Estimated by a model fitted to DFT

## monoclinic ZrO2 in P21/c, Li on Zr's site next to Ti on Zr's site
ML-estimated HSE06 results
E_bind for neutral pair from neutral constituents (> 0 is attractive): 0.34 eV

## corundum (Al2O3), lithium–lanthanum defect pair (Li_Al–La_Al)
ML-HSE06 results
remark: shallow levels aren't counted
(0/-) thermodynamic transition level above the valence band edge: 1.71 eV

## InGaZnO4 in P2/m, Be on In's site next to interstitial Na, an ordered alloy
ML-estimated HSE06 results
E_bind for neutral pair from neutral constituents (> 0 is attractive): 3.05 eV

## LaAlO3 in R-3c, Br migration by the interstitial mechanism, rhombohedral, charge +1
ML-estimated r2SCAN results
migration barrier: 1.31 eV

## Si, pair made of an interstitial vanadium atom and germanium at a substitutional site
ML-estimated HSE06 results
E_bind for (Ge_Si-vanadium_i)^{2+} from Ge_Si^{0} + vanadium_i^{2+} (> 0 is attractive): 0.01 eV

## ZnO, iron–carbon defect pair (Fe_i–C_Zn)
estimated HSE06 results
E_bind for (C_Zn-Fe_i)^{3+} from C_Zn^{2+} + Fe_i^{+} (> 0 is attractive): 0.11 eV

## rutile SnO2, nitrogen–lutetium defect pair (N_O–Lu_Sn)
ML-HSE06 results
E_bind for neutral pair from neutral constituents (> 0 is attractive): 0.45 eV

## zinc-blende AlAs in F-43m, W on Al's site next to interstitial C
ML-HSE06 results
remark: shallow levels aren't counted
(0/-) thermodynamic transition level above the valence band edge: 1.4 eV

## beta-Si3N4, scandium–nitrogen defect pair (Sc_Si–N_Si)
ML-HSE06 results
E_bind for (N_Si-Sc_Si)^{-} from N_Si^{0} + Sc_Si^{-} (> 0 is attractive): 0.82 eV

## anatase TiO2 in I4_1/amd, diffusion of the As_Ti-Va_Ti complex, triply negative
ML-predicted r2SCAN results
migration barrier: 2.48 eV

## AlN, tellurium–beryllium defect pair (Te_N–Be_Al)
surrogate HSE06 results
remark: shallow levels aren't counted
(2+/+) thermodynamic transition level above the valence band edge: 1.08 eV

## zinc-blende ZnS in F-43m, N on S's site next to P on Zn's site
estimated HSE06 results
remark: shallow levels aren't counted
(0/2-) thermodynamic transition level above the valence band edge: 2.97 eV

## molybdenite (MoS2) in P6_3/mmc, chlorine–barium defect pair (Cl_i–Ba_Mo)
ML-HSE06 results
remark: shallow levels aren't counted
(+/0) thermodynamic transition level above the valence band edge: 0.18 eV

## monoclinic Ga2O3, sodium–boron defect pair (Na_Ga–B_Ga)
surrogate HSE06 results
E_bind for (B_Ga-Na_Ga)^{0} from B_Ga^{0} + Na_Ga^{0} (> 0 is attractive): 0.97 eV

## zinc-blende GaAs in F-43m, P on Ga's site next to interstitial Fe
ML-HSE06 results
E_bind for neutral pair from neutral constituents (> 0 is attractive): 0.57 eV

## zinc-blende Si0.5Ge0.5 in F-43m, lithium–selenium defect pair (Li_i–Se_Si), chemically ordered alloy
estimated HSE06 results
E_bind for (Se_Si-Li_i)^{3+} from Se_Si^{2+} + Li_i^{+} (> 0 is attractive): -0.61 eV